Values estimated by a neural network for real and hypothetical materials (not first-principles results):

* Ag7In2Ba8As2P7 [P213, No. 198]: ML-r2SCAN+rVV10 formation energy -0.85 eV/atom
* CuPd4Fe3 [P4/mmm, No. 123]: ML-DFT-r2SCAN plasma energy 6.09 eV
* Cu5YO4 [C2/c, No. 15]: ML-DFT-r2SCAN ε_inf 6.61
* AcSBr [P21/c, No. 14]: ML-r2SCAN+rVV10 mh* 1.52 m0
* Zn2Rb2O3 [P21/c, No. 14]: ML-DFT-r2SCAN static relative permittivity 11.0
* C16H17NO4PZn [P21, No. 4]: ML-DFT-HSE06 estimated band gap 4.09 eV
* Al25CdP25S [R3, No. 146]: ML-r2SCANh formation energy -0.75 eV/atom
* O-terminated diamond(100)/Al interface: ML-r2SCAN with HSE06 band edges (remark: this method failed a lab check) n-type Schottky barrier height 2.98 eV
* InAlAs2(001)/RhSn interface: ML-DFT-r2SCAN energy per unit interface area 0.88 J/m^2
* Sr7Ag10Sn5 [Fm-3m], (111) surface: ML-DFT-r2SCAN DFT-r2SCAN OH adsorption energy -1.97 eV
* AgLa(SO4)2 [P-1], La and Ag on each other's sites, charge: 0: ML-DFT-r2SCAN ΔE for site exchange of a nearby atom pair 1.86 eV
* MnHg4Te5 [I-4, No. 82]: ML-DFT-HSE06 estimated band gap 0.50 eV
* PrSn2Sb3Pd4 [P21/m]: ML-DFT-r2SCAN formation energy -0.61 eV/atom
* Hf-Ta-Al-Zr-O glass (cation ratio Hf:Ta:Al:Zr = 51:22:14:13): ML-r2SCAN+rVV10 (remark: a learned potential made the glass) mass per unit volume 7.97 g cm⁻³
* La2CoGeO6 [P21/c]: ML-r2SCAN+U (remark: without LO-TO splitting) maximum zone-center phonon frequency (no LO-TO splitting) 686 cm⁻¹
* Co5O8 [C2/m, No. 12], (100) surface plane: ML-r2SCAN+U surface energy 1.01 J/m^2
* amorphous Si60Pt40 oxide: ML-r2SCAN+rVV10 (remark: a learned potential made the glass) formation energy E_f -2.35 eV/atom
* Ti6C5F [C2/m, No. 12]: ML-DFT-r2SCAN estimated band gap 0.00 eV
* NiC3O8 [R-3m, No. 166]: ML-DFT-HSE06 estimated band gap 0.62 eV
* CoMo2As3 [Pnma, No. 62], (100) surface plane: ML-DFT-PBEsol workfunction 4.81 eV
* NiScEr [I41/amd, No. 141]: ML-DFT-r2SCAN formation energy -0.29 eV/atom
* diamond(100)/AuGa interface: ML-r2SCAN with HSE06 band edges (remark: this method failed a lab check) n-type Schottky barrier height 4.65 eV
* RhSbTe [Pmn21, No. 31]: ML-DFT-r2SCAN plasma energy 1.60 eV
* YNd2CeNa2Sb6Te16 [P-1, No. 2]: ML-DD-r2SCANH with spin-orbit coupling (remark: 4f levels left out) estimated band gap 1.07 eV